SrZr0.5Sn0.5O3/BaTiO3, coherently strained to (001)-oriented PbSnO3
functional: an ML model of a dielectric-dependent hybrid + SOC
remark: this method failed a lab check
electron barrier from the first layer into the second: -2.68 eV

β-Al0.5Ga1.5O3/β-Al1.25In0.5Ga0.25O3, coherently strained to (010)-oriented β-Al0.75In0.5Ga0.75O3
functional: an ML model of a dielectric-dependent hybrid + SOC
remark: this method failed a lab check
electron barrier from the first layer into the second: 0.01 eV

SrSnO3/Ba0.5Pb0.5Hf0.75Sn0.25O3, coherently strained to (001)-oriented K0.5Ag0.5SbO3
functional: an ML model of a dielectric-dependent hybrid + SOC
remark: this method failed a lab check
electron barrier from the first layer into the second: 0.68 eV

β-Al0.5Ga1.5O3/β-Al1.25In0.5Ga0.25O3 on β-Ga2O3(−201)
functional: an ML model of a dielectric-dependent hybrid + SOC
remark: this method failed a lab check
electron barrier from the first layer into the second: 0.29 eV

KTaO3/NaTaO3, coherently strained to (001)-oriented LaAl0.75In0.25O3
functional: an ML model of a dielectric-dependent hybrid + SOC
remark: this method failed a lab check
electron barrier from the first layer into the second: 0.46 eV

β-Al1.5In0.5O3/β-AlIn0.25Ga0.75O3, coherently strained to (−201)-oriented β-Al1.25In0.5Ga0.25O3
functional: an ML model of a dielectric-dependent hybrid + SOC
remark: this method failed a lab check
electron barrier from the first layer into the second: -0.41 eV

β-AlGaO3/β-Al0.75In0.25GaO3, coherently strained to (010)-oriented β-Al0.5Ga1.5O3
functional: an ML model of a dielectric-dependent hybrid + SOC
remark: this method failed a lab check
electron barrier from the first layer into the second: -0.63 eV

PbZr0.5Hf0.5O3/LaScO3, coherently strained to (001)-oriented PbZr0.25Sn0.75O3
functional: an ML model of a dielectric-dependent hybrid + SOC
remark: this method failed a lab check
electron barrier from the first layer into the second: 1.75 eV

KTa0.25Sb0.75O3/PbTiO3, coherently strained to (001)-oriented KTa0.75Sb0.25O3
functional: an ML model of a dielectric-dependent hybrid + SOC
remark: this method failed a lab check
electron barrier from the first layer into the second: 1.02 eV

β-AlIn0.25Ga0.75O3/β-Al1.5In0.5O3, coherently strained to (010)-oriented β-Ga2O3
functional: an ML model of a dielectric-dependent hybrid + SOC
remark: this method failed a lab check
electron barrier from the first layer into the second: 0.19 eV

β-Al0.5In0.5GaO3/β-Al0.75In0.25GaO3, coherently strained to (−201)-oriented β-Al0.25Ga1.75O3
functional: an ML model of a dielectric-dependent hybrid + SOC
remark: this method failed a lab check
electron barrier from the first layer into the second: 0.45 eV

BaZr0.25Hf0.75O3/LaInO3, coherently strained to (001)-oriented LaScO3
functional: an ML model of a dielectric-dependent hybrid + SOC
remark: this method failed a lab check
electron barrier from the first layer into the second: -0.18 eV

NaTa0.75Nb0.25O3/LaScO3 on SrSnO3(001)
functional: an ML model of a dielectric-dependent hybrid + SOC
remark: this method failed a lab check
electron barrier from the first layer into the second: 2.45 eV

β-Ga2O3/β-In0.5Ga1.5O3, coherently strained to (001)-oriented β-Ga2O3
functional: an ML model of a dielectric-dependent hybrid + SOC
remark: this method failed a lab check
electron barrier from the first layer into the second: -0.34 eV

SrZr0.25Ti0.75O3/Y0.5Bi0.5ScO3, coherently strained to (001)-oriented PrScO3
functional: an ML model of a dielectric-dependent hybrid + SOC
remark: this method failed a lab check
electron barrier from the first layer into the second: 1.25 eV

LaAlO3/KTa0.75Nb0.25O3 on NaTaO3(001)
functional: an ML model of a dielectric-dependent hybrid + SOC
remark: this method failed a lab check
electron barrier from the first layer into the second: -2.06 eV